formula, symmetry, case, method, E_f (close antisite pair) [eV]
Zn₉Mn₇, I4/mmm, "Mn_Zn + Zn_Mn antisite pair, charge: 0", ML-r2SCAN, 0.08